{"compound": "BiInAl2S6", "space_group": "C2/c", "system": "V_Bi center", "method": "ML-HSE06", "remark": "further charges may be stable", "acceptor ionization energy (0/1−) [eV]": 0.84}
{"compound": "AgCuSb2S4", "space_group": "C2/c", "system": "N on S's site", "method": "ML-HSE06", "remark": "further charges may be stable", "acceptor ionization energy (0/1−) [eV]": 0.11}
{"compound": "Ag2Al2SeS3", "space_group": "C2", "system": "Hf_Al center", "method": "ML-DD-RSH-CAM", "remark": "further charges may be stable", "acceptor ionization energy (0/1−) [eV]": 3.27}
{"compound": "Si41C39", "space_group": "Cm", "system": "Au_C center", "method": "ML-r2SCAN", "remark": "further charges may be stable", "acceptor ionization energy (0/1−) [eV]": 1.72}
{"compound": "SrCuSF", "space_group": "P4/nmm", "system": "Ni_Cu center", "method": "ML-r²SCAN with HSE06 band edges", "remark": "further charges may be stable", "acceptor ionization energy (0/1−) [eV]": 2.06}
{"compound": "RbDyS2", "space_group": "R-3m", "system": "Dy-site Fe", "method": "ML-r²SCAN+rVV10 with HSE06 band edges", "remark": "further charges may be stable; 4f levels left out", "acceptor ionization energy (0/1−) [eV]": 1.80}
{"compound": "ZnV2O6", "space_group": "Pbcn", "system": "Ni_V center", "method": "ML-HSE06", "remark": "further charges may be stable", "acceptor ionization energy (0/1−) [eV]": 1.61}
{"compound": "BiV2O6(ClO3)", "space_group": "Pbcm", "system": "O vacancy", "method": "ML-DD-RSH-CAM", "remark": "further charges may be stable", "acceptor ionization energy (0/1−) [eV]": 3.34}